Surrogate-model predictions

{"formula": "ZnWO4(110)/BaWO4(101) stack", "xc": "ML-predicted r2SCAN+rVV10", "work of separation W_sep [J/m²]": 0.8}
{"formula": "Ti5Si4(100)/Fe(110) stack", "xc": "ML-predicted r2SCAN+rVV10", "work of separation W_sep [J/m²]": 4.1}
{"formula": "Ti2N(110)/SrHCl(001) stack", "xc": "ML-predicted r2SCAN+rVV10", "remark": "this method failed a lab check: work of separation", "work of separation W_sep [J/m²]": 0.7}
{"formula": "Ni3S2(21-31)/Zr9S2(101) stack", "xc": "ML-predicted r2SCAN+rVV10", "work of separation W_sep [J/m²]": 3}
{"formula": "AlSb(110)/NiBr2(0001) stack", "xc": "ML-predicted r2SCAN+rVV10", "work of separation W_sep [J/m²]": 0.2}
{"formula": "Fm-3m LaMg3(100) on Pnma GdScO3(100)", "xc": "ML-predicted r2SCAN+rVV10", "remark": "this method failed a lab check: work of separation", "work of separation W_sep [J/m²]": 1.5}
{"formula": "NiSi3P4(100)/SrMnO3(100) stack", "xc": "ML-predicted r2SCAN+rVV10", "work of separation W_sep [J/m²]": 1.7}
{"formula": "Pb(001)/anti-anatase-structured Mo2N(100)", "xc": "ML-predicted r2SCAN+rVV10", "remark": "this method has passed no lab check, and failed one on pairs that react", "work of separation W_sep [J/m²]": 1.7}
{"formula": "Mo(110)/CuRhO2(10-14) stack", "xc": "ML-predicted r2SCAN+rVV10", "remark": "this method failed a lab check: work of separation", "work of separation W_sep [J/m²]": 4.1}
{"formula": "Zn2V2O7(110)/LiCl(100) stack", "xc": "ML-predicted r2SCAN+rVV10", "work of separation W_sep [J/m²]": 0.3}
{"formula": "NiSi(001)/BaHBr(001) stack", "xc": "ML-predicted r2SCAN+rVV10", "remark": "this method failed a lab check: work of separation", "work of separation W_sep [J/m²]": 0.4}
{"formula": "Fm-3m Ag(100) on I4/mcm Zr2Si(101)", "xc": "ML-predicted r2SCAN+rVV10", "work of separation W_sep [J/m²]": 2.4}
{"formula": "NiTe2(0001)/MgBe2N2(0001) stack", "xc": "ML-predicted r2SCAN+rVV10", "remark": "this method failed a lab check: work of separation", "work of separation W_sep [J/m²]": 0.4}
{"formula": "V2AlC(0001)/Cu2CdSiSe4(010) stack", "xc": "ML-predicted r2SCAN+rVV10", "remark": "this method failed a lab check: work of separation", "work of separation W_sep [J/m²]": 2.6}
{"formula": "Pb(100)/MgCN2(01-12) stack", "xc": "ML-predicted r2SCAN+rVV10", "remark": "this method failed a lab check: work of separation", "work of separation W_sep [J/m²]": 0.3}
{"formula": "AuZn(100)/PdGa(100) stack", "xc": "ML-predicted r2SCAN+rVV10", "work of separation W_sep [J/m²]": 2.4}
{"formula": "WC(10-11)/Tc(0001) stack", "xc": "ML-predicted r2SCAN+rVV10", "work of separation W_sep [J/m²]": 4.9}
{"formula": "SrSnO3(001)/NdGaO3(001) stack", "xc": "ML-predicted r2SCAN+rVV10", "work of separation W_sep [J/m²]": 3.1}
{"formula": "HfRu(110)/K2Te(110) stack", "xc": "ML-predicted r2SCAN+rVV10", "remark": "this method failed a lab check: work of separation", "work of separation W_sep [J/m²]": 1}
{"formula": "MgCu2(111)/B13C2(0001) stack", "xc": "ML-predicted r2SCAN+rVV10", "work of separation W_sep [J/m²]": 3.3}
{"formula": "HfB2(11-20)/ZrIr3(110) stack", "xc": "ML-predicted r2SCAN+rVV10", "work of separation W_sep [J/m²]": 5.5}
{"formula": "Nb(110)/Ni3Si(110) stack", "xc": "ML-predicted r2SCAN+rVV10", "work of separation W_sep [J/m²]": 4.6}
{"formula": "RuO2(100)/CsN3(112) stack", "xc": "ML-predicted r2SCAN+rVV10", "remark": "this method failed a lab check: work of separation", "work of separation W_sep [J/m²]": 1}
{"formula": "P4/nmm InBi(001) on Fm-3m Au(111)", "xc": "ML-predicted r2SCAN+rVV10", "work of separation W_sep [J/m²]": 1}
{"formula": "AgInS2(110)/Ag2O(110) stack", "xc": "ML-predicted r2SCAN+rVV10", "work of separation W_sep [J/m²]": 1.2}
{"formula": "CoSi(110)/KCl(100) stack", "xc": "ML-predicted r2SCAN+rVV10", "remark": "this method failed a lab check: work of separation", "work of separation W_sep [J/m²]": 0.3}
{"formula": "Fm-3m Li3Sb(111) on Cmce KO(111)", "xc": "ML-predicted r2SCAN+rVV10", "work of separation W_sep [J/m²]": 0.8}
{"formula": "Pm-3m ThTe(111) on Pm-3m YbIn(111)", "xc": "ML-predicted r2SCAN+rVV10", "work of separation W_sep [J/m²]": 2.8}
{"formula": "LaRh2(111)/ThNi2(0001) stack", "xc": "ML-predicted r2SCAN+rVV10", "work of separation W_sep [J/m²]": 3.2}
{"formula": "TiAl3(001)/RbNdO2(10-14) stack", "xc": "ML-predicted r2SCAN+rVV10", "remark": "this method failed a lab check: work of separation", "work of separation W_sep [J/m²]": 1.3}
{"formula": "Pnma Pd3B(001) on Pnma La2TiO5(001)", "xc": "ML-predicted r2SCAN+rVV10", "remark": "this method failed a lab check: work of separation", "work of separation W_sep [J/m²]": 1.7}
{"formula": "Ag(110)/trigonal SiO2(10-10) stack", "xc": "ML-predicted r2SCAN+rVV10", "remark": "this method failed a lab check: work of separation", "work of separation W_sep [J/m²]": 1.4}